- interface of Ga0.5In0.5As with Al0.1875In0.8125As on In0.25Al0.75As(001): ML-HSE06 + spin-orbit coupling (remark: this method failed a lab check) valence band offset of In0.5Ga0.5As with respect to In0.8125Al0.1875As -0.01 eV
- cubic Mn (space group Im-3m), antimony dissolved at low concentration: ML-DFT-r2SCAN enthalpy of solution from the pure element 0.03 eV
- 1L BiOI in contact with 1T-TaSe2: ML-r2SCAN+rVV10 with HSE06 band edges (remark: this method failed a lab check) electron Schottky barrier 0.20 eV
- monoclinic Co3Pt2Ir4 (space group C2/m): ML-DFT-r2SCAN ħω_p 4.26 eV